Surrogate-model predictions

crystal & theory & remark & result \\
\hline
film of HfN(100) [Fm$\bar{3}$m] on CoSn$_{2}$(100) [I4/mcm] & ML-r2SCAN+rVV10 & - & work of interfacial separation 1.64 J m-2 \\
Sr(111)/SrSnO$_{3}$(001) (orthorhombic perovskite structure) stack & ML-r2SCAN+rVV10 & this method failed a lab check: a work of adhesion's change between two substrates & work of separation (WoS) 2.36 J m-2 \\
CoAl(110)/Pd$_{2}$Si(10$\bar{1}$1) (Fe2P structure) stack & ML-r2SCAN+rVV10 & this method has passed no lab check, and failed one on pairs that react & work of separation (WoS) 3.1 J m-2 \\
film of CoB(210) [Pnma] on YZn(100) [Pm$\bar{3}$m] & ML-r2SCAN+rVV10 & - & work of interfacial separation 3.69 J m-2 \\
film of HfO$_{2}$(001) [Pbca] on ZrGeO$_{4}$(001) [I4$_{1}$/a] & ML-r2SCAN+rVV10 & - & work of interfacial separation 3.03 J m-2 \\
film of ThRh$_{3}$(111) [Pm$\bar{3}$m] on MnPS$_{3}$(001) [C2/m] & ML-r2SCAN+rVV10 & this method failed a lab check: work of separation & work of interfacial separation 1.77 J m-2 \\
Na(110) on NbN(001) (rock salt structure) & ML-r2SCAN+rVV10 & this method has passed no lab check, and failed one on pairs that react & work of separation (WoS) 0.76 J m-2 \\
Sr(111)/TiAl-terminated Ti$_{3}$AlC(111) (antiperovskite structure) stack & ML-r2SCAN+rVV10 & this method has passed no lab check, and failed one on pairs that react & work of separation (WoS) 1.66 J m-2 \\
film of RuB$_{2}$(100) [Pmmn] on NiTe$_{2}$(0001) [P$\bar{3}$m1] & ML-r2SCAN+rVV10 & - & work of interfacial separation 1.57 J m-2 \\
film of PdCu$_{3}$(100) [Pm$\bar{3}$m] on Ta$_{2}$GaC(0001) [P6$_{3}$/mmc] & ML-r2SCAN+rVV10 & - & work of interfacial separation 4.82 J m-2 \\
film of Mo(100) [Im$\bar{3}$m] on IrGe$_{4}$(10$\bar{1}$1) [P3$_{1}$21] & ML-r2SCAN+rVV10 & - & work of interfacial separation 3.95 J m-2 \\
film of CuAl(11$\bar{2}$) [C2/m] on ErSb(100) [Fm$\bar{3}$m] & ML-r2SCAN+rVV10 & - & work of interfacial separation 1.49 J m-2 \\
film of PdHg(111) [P4/mmm] on Ir$_{3}$Ge$_{7}$(100) [Im$\bar{3}$m] & ML-r2SCAN+rVV10 & - & work of interfacial separation 2.4 J m-2 \\
P63mc CdS(10-10) on Pnnm RuSb2(101) & ML-r2SCAN+rVV10 & - & work of interfacial separation 1.01 J m-2 \\
film of BaCl$_{2}$(100) [Pnma] on Sc$_{2}$Si$_{2}$O$_{7}$(010) [C2/m] & ML-r2SCAN+rVV10 & - & work of interfacial separation 0.68 J m-2 \\
Ca(001)/Mo-terminated Mo$_{3}$Si(001) (A15 structure) stack & ML-r2SCAN+rVV10 & this method has passed no lab check, and failed one on pairs that react & work of separation (WoS) 2.08 J m-2 \\
film of TiSi(110) [Pnma] on HfSi$_{2}$(001) [Cmcm] & ML-r2SCAN+rVV10 & - & work of interfacial separation 2.38 J m-2 \\
P63/mmc Ti(10-11) on Pm-3m NdZn(110) & ML-r2SCAN+rVV10 & - & work of interfacial separation 2.95 J m-2 \\
film of ErMg(110) [Pm$\bar{3}$m] on Si(100) [Fd$\bar{3}$m] & ML-r2SCAN+rVV10 & this method failed a lab check: work of separation & work of interfacial separation 2.68 J m-2 \\
film of HfB$_{12}$(100) [Fm$\bar{3}$m] on HfO$_{2}$(100) [P4$_{2}$/nmc] & ML-r2SCAN+rVV10 & this method failed a lab check: work of separation & work of interfacial separation 1.99 J m-2 \\
film of Ni$_{3}$B(010) [Pnma] on AuSn(0001) [P6$_{3}$/mmc] & ML-r2SCAN+rVV10 & - & work of interfacial separation 3.46 J m-2 \\
film of Cr$_{3}$C$_{2}$(001) [Pnma] on Ta$_{3}$AlC$_{2}$(0001) [P6$_{3}$/mmc] & ML-r2SCAN+rVV10 & - & work of interfacial separation 5.39 J m-2 \\
film of Fe$_{3}$Al$_{2}$Si$_{4}$(021) [Cmcm] on LuMg(100) [Pm$\bar{3}$m] & ML-r2SCAN+rVV10 & - & work of interfacial separation 3.48 J m-2 \\
film of TiSi$_{2}$(010) [Cmcm] on V$_{3}$Sb(100) [Pm$\bar{3}$n] & ML-r2SCAN+rVV10 & - & work of interfacial separation 4.27 J m-2 \\